# Values estimated by a neural network for possibly hypothetical materials (not simulated directly)

ML-DFT (r2SCAN) run on Zr9TaCd3O3 [#75] finished: plasma frequency along the direction where it is highest = 2.54 eV